Estimated by a model fitted to DFT

Ru7B3(0001) [P63mc] on top of Cu2SnTe3(101) [Imm2] by estimated r²SCAN+rVV10 => work of separation per unit area 2.85 J/m^2
Ti2GaN(0001) [P63/mmc] on top of CdSe(100) [F-43m] by estimated r²SCAN+rVV10 (remark: this method failed a lab check: work of separation) => work of separation per unit area 2.69 J/m^2
BaHCl(001) [P4/nmm] on top of AcOCl(001) [P4/nmm] by estimated r²SCAN+rVV10 => work of separation per unit area 0.61 J/m^2
Mg3Sb2(10-11) [P-3m1] on top of GaGeTe(0001) [R-3m] by estimated r²SCAN+rVV10 => work of separation per unit area 0.25 J/m^2
BaMoO3(110) [Pm-3m] on top of Sc3InN(100) [Pm-3m] by estimated r²SCAN+rVV10 => work of separation per unit area 2.17 J/m^2
Cr3C(001) [Pnma] on top of WTe2(001) [Pmn21] by estimated r²SCAN+rVV10 => work of separation per unit area 1.84 J/m^2
W2C(101) [Pbcn] on top of Sc2O2S(0001) [P63/mmc] by estimated r²SCAN+rVV10 (remark: this method failed a lab check: work of separation) => work of separation per unit area 1.89 J/m^2
ScRh3(110) [Pm-3m] on top of TaSe3(001) [P21/m] by estimated r²SCAN+rVV10 => work of separation per unit area 2.16 J/m^2
LiPd(10-10) [P-6m2] on top of GeO2(110) [P42/mnm] by estimated r²SCAN+rVV10 (remark: this method failed a lab check: work of separation) => work of separation per unit area 1.7 J/m^2
Ir3Ge7(100) [Im-3m] on top of ScPt3(100) [Pm-3m] by estimated r²SCAN+rVV10 => work of separation per unit area 3.41 J/m^2
TiAl(110) [P4/mmm] on top of AgInTe2(001) [I-42d] by estimated r²SCAN+rVV10 (remark: this method failed a lab check: work of separation) => work of separation per unit area 1.81 J/m^2
PtTe2(0001) [P-3m1] on top of ZrMo2(111) [Fd-3m] by estimated r²SCAN+rVV10 => work of separation per unit area 2.73 J/m^2
MgAg(110) [Pm-3m] on top of PdS(101) [P42/m] by estimated r²SCAN+rVV10 (remark: this method failed a lab check: work of separation) => work of separation per unit area 1.99 J/m^2
Pd3Te2(010) [Cmcm] on top of CdTe(110) [F-43m] by estimated r²SCAN+rVV10 (remark: this method failed a lab check: work of separation) => work of separation per unit area 0.77 J/m^2
PtSn(10-10) [P63/mmc] on top of YZn(100) [Pm-3m] by estimated r²SCAN+rVV10 => work of separation per unit area 2.72 J/m^2
interface between Ca(001) and TaN-terminated ε-TaN-type TaN(0001) by estimated r²SCAN+rVV10 (remark: this method has passed no lab check, and failed one on pairs that react) => interface separation energy 3.05 J/m^2
Hf3Al3C5(0001) [P63/mmc] on top of NbIr3(100) [Pm-3m] by estimated r²SCAN+rVV10 => work of separation per unit area 4.93 J/m^2
Im-3m Nb(100) on I4/mcm Ir3Si(001) by estimated r²SCAN+rVV10 => work of separation per unit area 5.56 J/m^2
Cr(111) [Im-3m] on top of TiC(100) [Fm-3m] by estimated r²SCAN+rVV10 => work of separation per unit area 3.09 J/m^2
interface between Ir(111) and MgSiN2(100) by estimated r²SCAN+rVV10 (remark: this method failed its lab check) => interface separation energy 2.51 J/m^2
Fd-3m ZrW2(110) on Immm Na2PtO2(001) by estimated r²SCAN+rVV10 (remark: this method failed a lab check: work of separation) => work of separation per unit area 2.06 J/m^2
Pt2Si(101) [I4/mmm] on top of ZrNi3(10-10) [P63/mmc] by estimated r²SCAN+rVV10 => work of separation per unit area 3.57 J/m^2
Pt3Te4(0001) [R-3m] on top of TiS3(001) [P21/m] by estimated r²SCAN+rVV10 (remark: this method failed a lab check: work of separation) => work of separation per unit area 0.36 J/m^2
Pm-3n Mo3Si(110) on Fm-3m Au(111) by estimated r²SCAN+rVV10 => work of separation per unit area 3.5 J/m^2